# Approximate values from a learned model for materials that may not exist (not calculations)

With ML-HSE06 + SOC, we obtain for the GaP/Al0.375Ga0.625As0.625P0.375 interface on ZnS0.9375Se0.0625(001) (remark: this method failed a lab check) a CBM of the second layer relative to the first layer of -0.18 eV.

With ML-r2SCAN+rVV10, we obtain for a CaCl2 (010)/Cr2AlC (0001) stack, coincidence cell 2 (remark: this method failed a lab check) a work of interfacial separation of 1.19 J/m².

Calculations on Ru8Cu (I4/mmm) with ML-DFT (r2SCAN) yield a predicted VBM–CBM gap of 0.00 eV.

With ML-DFT (r2SCAN), we obtain for K5Hf2F13 (C2/m) (remark: without LO-TO splitting) a top zone-centre optical mode of 569 cm⁻¹.

With ML-DFT (r2SCAN), we obtain for ordered Rb1.5K0.5LiPO4 (P1) a modulus of rigidity (G) of 20.1 GPa.

Calculations on an O interstitial in Ba35BeO36 (P3m1) (in the growth environment that most promotes this defect) with ML-r2SCAN with HSE06 band edges (remark: further charges may be stable) yield an E_form (EF at midgap) of 0.27 eV.

Calculations on a N substitutional in Se (selenium) (P3_121) with ML-hybrid DFT (HSE06) (remark: further charges may be stable) yield a (0/−) acceptor level above the valence band of 0.63 eV.

With ML-DFT (r2SCAN), we obtain for La4Sn3O12 (P-1) (temperature: 300) an isotropic average of the lattice thermal conductivity tensor at 300 K without isotopic disorder (phonon Boltzmann equation, r2SCAN meta-GGA) of 4.8 W/mK.

Calculations on the (110) surface of HoH (holmium monohydride) (Fm-3m) with ML-DFT (r2SCAN) yield a work function of 2.61 eV.

With ML-r2SCAN+rVV10, we obtain for Pd(001) on WB(112) (α-MoB structure) (remark: this method failed a lab check) a work of separation (WoS) of 4.28 J/m².

With ML-r2SCANh, we obtain for Rb2Mo3O10 (rubidium trimolybdate) (C2/c) an optical dielectric constant of 2.90.

Calculations on Ba4UMnZn2Si2S13 (Cmc21) with ML-r2SCAN+rVV10 (remark: without LO-TO splitting) yield a top zone-centre optical mode of 560 cm⁻¹.